## Ra8Bi4O3 (I4/mmm)
ML-r²SCAN+rVV10 results
modulus of rigidity: 14.8 GPa